# Predictions of a model fitted to DFT for materials that may not exist (not first-principles results)

We ran ML-r2SCAN+rVV10 on MnAl10Ag8Se2S18 in #5 (calculated at 300 K) and found that its phonon thermal conductivity of the isotopically pure crystal is 0.97 W/m-K.

When In0.3125Ga0.6875As0.375Sb0.625/InxAl1−xSb (x = 0.1875), pseudomorphic on AlSb(110) is calculated with ML-HSE06 with spin–orbit coupling (remark: this method failed a lab check), the conduction-band offset (second layer minus the first layer) is 1.08 eV.

We ran ML-r2SCAN+rVV10 on a (10-1) slab of SnP2O5F4 in #11 and found that its specific surface energy is 0.20 J/m².

We ran ML-HSE06, on the structure from r2SCAN+rVV10 on RbI2 in #14 and found that its ε∞ (HSE06) is 3.96.

When a (100) slab of LiScAg in #63 is calculated with ML-r2SCAN+rVV10, the work function is 3.43 eV.

We ran ML-r2SCAN+rVV10 with HSE06 band edges on R-3m NaYS2(10-14) on C2/m Al2O3(100) and found that its valence-band offset (film minus the substrate) is 2.12 eV.

We ran ML-DFT (r2SCAN) on Ca2MoTc2O12 in #15 and found that its isotopically pure average lattice thermal conductivity at 300 K (r2SCAN, BTE) is 1.17 W/m-K.

We ran ML-RPBE on the (10-11) surface of Pt6S in P-31c and found that its work function is 5.17 eV.

When a Sb-on-Gd antisite (SbGd) in GdScSb2O8 in #4 (in the growth limit that most favours this defect) is calculated with ML-r2SCAN with HSE06 band edges (remark: further charges may be stable), the defect formation energy E^f for a mid-gap Fermi level is 0.37 eV.

We ran ML-r2SCAN with HSE06 band edges on MgCu2 on Si(001), with segregated S (remark: this method failed a lab check) and found that its Ec − EF at the interface is 0.37 eV.

When SrSnSb2 in #122 is calculated with ML-hybrid DFT (HSE06), the predicted E_gap is 0.33 eV.

We ran ML-r2SCAN+rVV10 with HSE06 band edges on cubic ScPt3(100)/rhombohedral KErS2(10-14) (remark: this method failed a lab check; 4f levels left out) and found that its Ec − EF at the interface is 1.08 eV.

We ran an ML model of a dielectric-dependent hybrid with spin–orbit coupling on SrSnO3/LaxBi1−xScO3 (x = 0.5), pseudomorphic on K0.5Ag0.5TaO3(001) (remark: this method failed a lab check) and found that its conduction-band offset (second layer minus the first layer) is 0.86 eV.

When Ba4Cr8SnPb3O32 in P4/m is calculated with ML-DFT (r2SCAN), the average electron effective mass is 10.7 mₑ.

When Mg substituting for Cu (MgCu) in stannite Cu2CdGeTe4 is calculated with ML-hybrid DFT (HSE06) (remark: further charges may be stable), the ε(+/0) − Ev is 0.68 eV.

When BaMnSnF6 in #81 is calculated with ML-r2SCAN+U, the average electron effective mass is 1.05 mₑ.

When Al2O3-SiO2-Y2O3 glass (molar ratio 49.6:34.7:15.7) is calculated with ML-hybrid DFT (HSE06) (remark: a learned potential made the glass), the predicted gap with tail states is 5.48 eV.

When the (211) surface of LuMn2O5 in Pbam is calculated with ML-DFT (r2SCAN), the specific surface energy is 1.42 J/m².

When Al0.1875Ga0.8125As/Cd0.375Mg0.625S0.4375Se0.5625 on GaAs(110) is calculated with ML-HSE06 with spin–orbit coupling (remark: this method failed a lab check), the conduction-band offset (second layer minus the first layer) is -0.19 eV.

When a (01-18) slab of Ti3MgRh4 in #166 is calculated with ML-DFT (r2SCAN), the work function is 4.32 eV.

We ran ML-DFT (r2SCAN) on a (105) slab of USc4Ca5 in #123 and found that its work function is 3.16 eV.

We ran ML-hybrid DFT (HSE06) on BaIr2BO in #107 and found that its predicted E_gap is 0.00 eV.

When Rb6Ac3YW3SeO20 in #2 is calculated with ML-hybrid DFT (HSE06), the predicted E_gap is 3.86 eV.

We ran ML-DFT (r2SCAN) on CrB-type ScGa and found that its B0 is 83 GPa.

When a (001) slab of Hf3TaGa2 in #123 is calculated with ML-DFT (r2SCAN), the energy of hydrogen adsorption with the regularized-restored SCAN (r²SCAN) functional is -0.95 eV.

We ran ML-r2SCAN+rVV10 with HSE06 band edges on fcc Al(110)/proustite Ag3AsS3(11-20) (remark: this method failed a lab check) and found that its Ec − EF at the interface is 0.98 eV.

When a neutral missing Ga atom (VGa) in TeAu2Ga in #225 (gallium chemical potential at its upper limit) is calculated with ML-DFT (r2SCAN), the formation energy is -0.06 eV.

When S substituting for O (SO) in SnTa2O6 in #15 (in the growth limit that most favours this defect) is calculated with ML-r2SCAN with HSE06 band edges (remark: further charges may be stable), the defect formation energy E^f for a mid-gap Fermi level is 1.69 eV.

We ran ML-r2SCAN+rVV10 on Al2O3-HfO2 glass (molar ratio 53.8:46.2) (remark: a learned potential made the glass) and found that its mass density (ρ) is 5.53 g/cm^3.

When a neutral missing Zr atom (VZr) in Zr2Nb4In in #129 (zirconium chemical potential at its upper limit) is calculated with ML-r2SCAN+rVV10, the formation energy is 2.81 eV.

We ran ML-r2SCAN+D4 on a (110) slab of Cs2Re2Ge6N6O11 in #216 and found that its specific surface energy is 1.04 J/m².

When Mg2OBr2 in #16 is calculated with ML-r2SCAN and HSE06, the static dielectric constant is 7.8.